Estimated by a model fitted to DFT

We ran ML-estimated HSE06 on Hf on Zn's site next to interstitial Li in wurtzite ZnO and found that its binding energy, neutral complex from neutral partners is -0.93 eV. We ran ML-estimated HSE06 on Sr on the Ga sublattice and the Mg_Ga substitutional defect side by side in wurtzite GaN (space group P63mc) and found that its binding energy in the neutral charge state is 0.84 eV. When Sr(Al) diffusing via V(Al), q = -4 in θ-Al2O3 is calculated with ML-predicted r2SCAN, the long-range migration barrier is 2.99 eV. We ran ML-HSE06 on a nearest-neighbor pair of S in place of one N atom and In in place of one Al atom in wurtzite AlN (remark: shallow levels aren't counted) and found that its E_C − ε(0/-1) is 0.1 eV. We ran ML-estimated HSE06 on Cu on Mo's site next to interstitial Ni in 2H-MoS2 and found that its binding energy (attraction positive) for Cu_Mo(-2) + Ni_i(0) → Cu_Mo–Ni_i(-2) is 1.33 eV. When Be on Zr's site next to Ca on Zr's site in monoclinic ZrO2 (space group P21/c) is calculated with ML-estimated HSE06 (remark: shallow levels aren't counted), the (0/-1) level measured from the valence band maximum is 1.36 eV. When a nearest-neighbor pair of a Sr_Hf substitution and K on the Hf site in HfO2 (space group Pca21) is calculated with ML-predicted HSE06, the fixed-charge binding energy for K_Hf(-1) + Sr_Hf(0) → K_Hf–Sr_Hf(-1) is 1.21 eV. When a vanadium interstitial paired with Sn substituting for Ga in β-gallium sesquioxide is calculated with surrogate hybrid DFT (HSE06), the binding energy (positive if they attract) (Sn_Ga(+1) + vanadium_i(+1) → Sn_Ga–vanadium_i(+2)) is -0.39 eV. When Mg replacing a W atom paired with substitutional Mo on the W sublattice in 2H-WSe2 is calculated with surrogate HSE06, the binding energy for all-neutral constituents is 0.07 eV. We ran surrogate HSE06 on a complex of cadmium substituting for silicon and a Hf_Si substitution in α-quartz SiO2 and found that its binding energy (positive if they attract) (Fermi level at the valence band's top) is 0.55 eV. We ran surrogate r2SCAN on vacancy-assisted Mo on Al sites (with V_Al) in charge state -2 in AlAs (zinc-blende) and found that its migration barrier is 2.11 eV. When the 1NN complex of the Lu_Ca substitutional defect with the Y_Ca substitutional defect in fluorite CaF2 is calculated with surrogate HSE06, the complex binding energy, Lu_Ca(+1) + Y_Ca(+1) → Lu_Ca–Y_Ca(+2) is -0.31 eV. We ran surrogate r2SCAN on the Zr_Pt–V_Pt complex in Pt (space group Fm-3m) (fcc) and found that its activation energy for migration is 1.59 eV. We ran surrogate HSE06 on the Re_Hf substitutional defect immediately neighbouring substitutional C on the O site in hafnon (HfSiO4) (remark: shallow levels aren't counted) and found that its ε(-4/-5) above the valence band maximum is 7.1 eV. We ran ML-predicted HSE06 on a nearest-neighbor pair of interstitial Ni and substitutional Al on the C sublattice in 4H-SiC (remark: shallow levels aren't counted) and found that its +2/+1 ionization level above the VBM is 0.36 eV. When a vacancy left by a missing Si atom paired with substitutional Se on the Si site at nearest-neighbour distance in SiGe, ordered as zinc blende (the real alloy is random) is calculated with surrogate HSE06 (remark: shallow levels aren't counted), the ε(-1/-2) above the valence band maximum is 0.93 eV. We ran estimated HSE06 on a nearest-neighbor pair of Cl in place of one O atom and a Cl atom occupying a N site in sinoite (Si2N2O) and found that its complex binding energy, Cl_N(0) + Cl_O(+1) → Cl_N–Cl_O(+1) is 0.6 eV. We ran surrogate HSE06 on the V_Sc-Li_i pair in cubic Sc2O3 (space group Ia-3) and found that its pair binding energy (v_Sc(0) + Li_i(+1) → v_Sc–Li_i(+1)) is 1.49 eV. We ran ML-estimated HSE06 on one Br atom in place of a host O atom and the Sc-on-Ti substitution side by side in anatase (TiO2) (remark: shallow levels aren't counted) and found that its E(+4/+2) − E_VBM is 0.72 eV. We ran ML-predicted r2SCAN on F migration by the vacancy mechanism in CoSi2 (space group Fm-3m) (fluorite-type, on Co's site, paired with a vacancy of Co) and found that its migration enthalpy is 3.25 eV. When one Ti atom in place of a host W atom adjacent to F at a site normally held by S in 2H-WS2 is calculated with ML-predicted HSE06, the binding energy with the Fermi level at mid-gap is 1.72 eV. When cadmium at a cerium site next to phosphorus at an oxygen site in fluorite CeO2 is calculated with surrogate HSE06 (remark: shallow levels aren't counted), the +1/-1 thermodynamic level (from VBM) is 2.38 eV. When interstitially diffusing Ta in the 0 charge state in SnO (tetragonal) is calculated with surrogate r2SCAN, the kinetic barrier to long-range diffusion is 1.05 eV. We ran surrogate HSE06 on a single In atom replacing B paired with a vacancy on the N sublattice at nearest-neighbour distance in BN (space group F-43m) and found that its pair binding energy (In_B(0) + v_N(0) → In_B–v_N(0)) is 3.83 eV.